# Values estimated by a neural network for materials that may not exist (not first-principles results)

At the ML-r²SCAN with HSE06 band edges level, a MgY/CdTe(001) stack (remark: this method failed a lab check) shows an electron barrier of 0.04 eV. At the ML-r²SCAN with HSE06 band edges level, a LaNi3/Ge(110) stack (remark: this method failed a lab check) shows an electron barrier of 0.56 eV. According to ML-r²SCAN with HSE06 band edges, a TiCu2Al/Ga2AsSb(001) stack (remark: this method failed a lab check) has an electron barrier of -0.05 eV. According to ML-r²SCAN with HSE06 band edges, a PtZn/AlN(0001) stack (remark: this method failed a lab check) has an electron barrier of 3.17 eV. At the ML-r²SCAN with HSE06 band edges level, a CoGa/InGaAs2(001) stack (remark: this method failed a lab check) shows an electron barrier of -0.02 eV. According to ML-r²SCAN with HSE06 band edges, PtIn2 on Si(001) (remark: this method failed a lab check) has an electron barrier of 0.71 eV. At the ML-r²SCAN with HSE06 band edges level, a TiPt8/GaP(100) stack (remark: this method failed a lab check) shows an electron barrier of 1.21 eV. At the ML-r²SCAN with HSE06 band edges level, a CuAl/AlN(000-1) stack (remark: this method failed a lab check) shows an electron barrier of 2.42 eV. At the ML-r²SCAN with HSE06 band edges level, a ZrSi2/AlGaN2(0001) stack (remark: this method failed a lab check) shows an electron barrier of 1.11 eV. According to ML-r²SCAN with HSE06 band edges, a ScPd2Ga/InGaAs2(110) stack (remark: this method failed a lab check) has an electron barrier of -0.21 eV. According to ML-r²SCAN with HSE06 band edges, LuB2 on GaN(10-10) (remark: this method failed a lab check) has an electron barrier of 0.79 eV. According to ML-r²SCAN with HSE06 band edges, a VPd2/CdS(000-1) stack (remark: this method failed a lab check) has an electron barrier of 0.44 eV. At the ML-r²SCAN with HSE06 band edges level, a Rh/F-terminated diamond(100) stack (remark: this method failed a lab check) shows an electron barrier of 1.81 eV. At the ML-r²SCAN with HSE06 band edges level, a Ti2N/Ga2AsP(110) stack (remark: this method failed a lab check) shows an electron barrier of 0.97 eV. At the ML-r²SCAN with HSE06 band edges level, a ZrOs/BAs(001) stack (remark: this method failed a lab check) shows an electron barrier of 1.07 eV. According to ML-r²SCAN with HSE06 band edges, an Y2In/AlN(10-10) stack (remark: this method failed a lab check) has an electron barrier of 2.46 eV. According to ML-r²SCAN with HSE06 band edges, NbCo2 on β-Ga2O3(010) (remark: this method failed a lab check) has an electron barrier of 0.40 eV. According to ML-r²SCAN with HSE06 band edges, CoSn2 on AlGaAs2(001) (remark: this method failed a lab check) has an electron barrier of 1.00 eV. According to ML-r²SCAN with HSE06 band edges, Sc5Pb3 on Si(110), with segregated Ca (remark: this method failed a lab check) has an electron barrier of 0.24 eV. According to ML-r²SCAN with HSE06 band edges, a Nb3Pt/SiGe(110) stack (remark: this method failed a lab check) has an electron barrier of 0.61 eV. According to ML-r²SCAN with HSE06 band edges, a Ti3Cu4/Ge(111) stack (remark: this method failed a lab check) has an electron barrier of 0.48 eV. At the ML-r²SCAN with HSE06 band edges level, a VNi2Ga/diamond(100) stack (remark: this method failed a lab check) shows an electron barrier of 4.12 eV. At the ML-r²SCAN with HSE06 band edges level, a MoIr3/AlN(0001) stack (remark: this method failed a lab check) shows an electron barrier of 3.40 eV. According to ML-r²SCAN with HSE06 band edges, a MnSi/AlGaN2(000-1) stack (remark: this method failed a lab check) has an electron barrier of 0.92 eV. According to ML-r²SCAN with HSE06 band edges, a HfW2/InGaP2(001) stack (remark: this method failed a lab check) has an electron barrier of 0.70 eV. At the ML-r²SCAN with HSE06 band edges level, a Be2Fe/β-Ga2O3(001) stack (remark: this method failed a lab check) shows an electron barrier of -0.17 eV. According to ML-r²SCAN with HSE06 band edges, HfN on CdS(000-1) (remark: this method failed a lab check) has an electron barrier of 0.28 eV. At the ML-r²SCAN with HSE06 band edges level, a GdB6/AlGaN2(10-10) stack (remark: this method failed a lab check; 4f levels left out) shows an electron barrier of 1.45 eV. According to ML-r²SCAN with HSE06 band edges, La3Se4 on α-Ga2O3(0001) (remark: this method failed a lab check) has an electron barrier of 0.41 eV. At the ML-r²SCAN with HSE06 band edges level, a TaV2/InP(100) stack (remark: this method failed a lab check) shows an electron barrier of 0.41 eV. At the ML-r²SCAN with HSE06 band edges level, an ErS/Si(111) stack (remark: this method failed a lab check; 4f levels left out) shows an electron barrier of 0.54 eV. According to ML-r²SCAN with HSE06 band edges, a Lu/ZnO(0001) stack (remark: this method failed a lab check) has an electron barrier of 0.14 eV.